Predictions of a model fitted to DFT for known or invented materials

| Formula | Symmetry | Functional | ρ [g/cm^3] |
|---|---|---|---|
| monoclinic Rh2Sc3Zn4 | C2/m, #12 | ML-r2SCAN | 6.76 |
| rhombohedral Mg3Pd2 | R-3, #148 | ML-r2SCAN | 5.38 |